Lab notebook, p. 12: PuP₂OCl₁₂, ML-estimated average volume per atom = 27.8 Å³

Correction: the ML-estimated formation enthalpy of ThCu5 is -0.26 eV/atom.